Surrogate-model predictions for materials that may not exist.

Calculations on CrHfO6 (C2) with ML-r2SCAN+rVV10 yield an energy offset ΔE to the next same-spin valence band of 0.070 eV.

Calculations on monoclinic MgCuMn₃O₈ (Cm) with ML-r2SCAN+U yield an energy offset ΔE to the next same-spin valence band of 0.408 eV.

With ML-r2SCAN+U, we obtain for tetragonal Tl₂CuMgF₆ (P4/mmm) an energy offset ΔE to the next same-spin valence band of 0.409 eV.

Calculations on Li2CuHgF8 (C2/m) with ML-DFT-r2SCAN yield an energy offset ΔE to the next same-spin valence band of 0.271 eV.

With ML-r2SCAN+U, we obtain for triclinic Bi₆Fe₄O₁₅ (P1) an energy offset ΔE to the next same-spin valence band of 0.046 eV.

Calculations on monoclinic FeRuO₂Br (P2₁) with ML-r2SCAN+U+rVV10 yield an energy offset ΔE to the next same-spin valence band of 0.030 eV.

With ML-r2SCAN+U, we obtain for monoclinic Sr₄NiTa₁₀O₃₀ (C2) an energy offset ΔE to the next same-spin valence band of 0.111 eV.

With ML-r2SCAN+U+rVV10, we obtain for Si3H9F6N3O2Mn2 (P2221) an energy offset ΔE to the next same-spin valence band of 0.003 eV.

Calculations on cubic Ca₂GaPuO₆ (Fm3̄m) with ML-r2SCAN+U yield an energy offset ΔE to the next same-spin valence band of 0.062 eV.

Calculations on hexagonal MgV₈NiO₁₆ (P6₃mc) with ML-r2SCAN+U yield an energy offset ΔE to the next same-spin valence band of 0.001 eV.

With ML-r2SCAN+U+rVV10, we obtain for rhombohedral Hg₃MnCl₈ (R3̄m) an energy offset ΔE to the next same-spin valence band of 0.019 eV.

Calculations on NaOsOF4 (C2/m) with ML-r2SCAN+rVV10 yield an energy offset ΔE to the next same-spin valence band of 0.023 eV.

With ML-r2SCAN+U, we obtain for triclinic Cr₈O₂₁ (P1̄) an energy offset ΔE to the next same-spin valence band of 0.008 eV.

With ML-DFT-r2SCAN, we obtain for Hg2MnSc2S6 (C2/m) an energy offset ΔE to the next same-spin valence band of 0.140 eV.

With ML-r2SCAN+U+rVV10, we obtain for monoclinic C₆H₈FeNaN₃O₁₀ (P2/c) an energy offset ΔE to the next same-spin valence band of 0.027 eV.

Calculations on monoclinic NaMoO₃F (P2₁/m) with ML-DFT-r2SCAN yield an energy offset ΔE to the next same-spin valence band of 0.006 eV.

Calculations on monoclinic Cd₂MnSc₂S₆ (C2/m) with ML-DFT-r2SCAN yield an energy offset ΔE to the next same-spin valence band of 0.123 eV.

Calculations on orthorhombic KLuMnSe₃ (Cmcm) with ML-r2SCAN+rVV10 yield an energy offset ΔE to the next same-spin valence band of 0.003 eV.

With ML-r2SCAN+rVV10, we obtain for monoclinic TlCeBr₆ (C2/m) an energy offset ΔE to the next same-spin valence band of 0.153 eV.

With ML-r2SCAN+rVV10, we obtain for K3EuBr6 (R3) an energy offset ΔE to the next same-spin valence band of 0.002 eV.

With ML-r2SCAN+U, we obtain for rhombohedral Mn₃W(AsO₄)₆ (R3) an energy offset ΔE to the next same-spin valence band of 0.000 eV.

Calculations on cubic Mg₄MoBr₆F (F4̄3m) with ML-r2SCAN+U+rVV10 yield an energy offset ΔE to the next same-spin valence band of 0.046 eV.

Calculations on Sr3Gd2MoO9 (P-3m1) with ML-DFT-r2SCAN yield an energy offset ΔE to the next same-spin valence band of 0.030 eV.

With ML-DFT-r2SCAN, we obtain for triclinic K₁₆Ti₁₅OsS₄₀ (P1) an energy offset ΔE to the next same-spin valence band of 0.161 eV.

Calculations on monoclinic Li₄Mn₃Tl₂Fe₃O₁₆ (Pm) with ML-r2SCAN+U yield an energy offset ΔE to the next same-spin valence band of 0.112 eV.

Calculations on orthorhombic V₅Se₄(CSe₃)₂ (P2₁2₁2) with ML-r2SCAN+U yield an energy offset ΔE to the next same-spin valence band of 0.008 eV.

With ML-r2SCAN+U, we obtain for orthorhombic Cu₃CeO₄ (Cmmm) an energy offset ΔE to the next same-spin valence band of 0.030 eV.

Calculations on orthorhombic Sr₂NiF₆ (Pba2) with ML-DFT-r2SCAN yield an energy offset ΔE to the next same-spin valence band of 0.001 eV.

Calculations on monoclinic Ba₂La₃NpN₆ (C2/m) with ML-DFT-r2SCAN yield an energy offset ΔE to the next same-spin valence band of 0.199 eV.

With ML-r2SCAN+rVV10, we obtain for cubic Cs₂LiEuH₆ (Fm3̄m) an energy offset ΔE to the next same-spin valence band of 0.036 eV.

Calculations on tetragonal Cs₂CrF₆ (I4/mmm) with ML-DFT-r2SCAN yield an energy offset ΔE to the next same-spin valence band of 0.003 eV.

With ML-DFT-r2SCAN, we obtain for tetragonal TlCuCoSe₂ (I4̄m2) an energy offset ΔE to the next same-spin valence band of 0.131 eV.